La3 P2 S1(0001) surface in P-3m1 by ML-r2SCAN+rVV10 → electron work function 3.68 eV
B10Fe61P25Si4 metallic glass by ML-DFT-r2SCAN (remark: a learned potential made the glass; the modulus is about 15% above a fully relaxed glass's) → E 160 GPa
C31Mg69 metallic glass (density 1.972 g/cm³) by ML-r2SCAN+rVV10 (remark: a learned potential made the glass) → formation energy 0.26 eV atom⁻¹
Zr(0001) on top of LiAlO2(100) (γ-LiAlO2 type) by ML-r2SCAN+rVV10 with HSE06 band edges → electron barrier height 1.70 eV
Mg/4H-SiC(0001) by ML-DFT-r2SCAN → γ_int 1.14 J m-2
face-centered cubic Rh, dilute-limit Sb incorporation by ML-DFT-r2SCAN → solution energy relative to the elemental solute -0.50 eV
Ge1 Sc2 Te4 in Imma by ML-r2SCAN+rVV10 → effective mass of electrons 0.43 m0
As2 Ir1 O8 Sr1 in P-3 by ML-DFT-HSE06 → predicted band-gap energy 1.60 eV
Sb2S3(100) on top of CaI2(0001) by ML-r2SCAN+rVV10 with HSE06 band edges → valence band discontinuity ΔE_v (positive if higher in Sb2S3) 1.18 eV
cerium scandium molybdenum nitride Ce3Sc6MoN13 in P4/mmm by ML-DFT-r2SCAN → modulus of rigidity 105 GPa
monolayer WSSe (Se side down)/Ta(110) by ML-r2SCAN+rVV10 → unrelaxed interfacial cleavage energy 1.40 J m-2
Sr2BiV3O11 in P-1, Sn on Bi's site by ML-DFT-HSE06 (remark: further charges may be stable) → transition level ε(0/1+) measured from the VBM 2.65 eV
cerium cobalt oxide CeCoO3 in Cmcm by ML-r2SCAN+U → predicted band-gap energy 1.03 eV
Y-Zn-Al compound Y6ZnAl in I4/mmm by ML-DFT-r2SCAN → plasma frequency ω_p 2.01 eV
barium palladium oxide Ba4Pd3O10 in P21/c by ML-DFT-r2SCAN → bulk modulus B 91 GPa
Li1 Mo2 O8 Sb1 in C2 by ML-r2SCAN+rVV10 → predicted band-gap energy 2.40 eV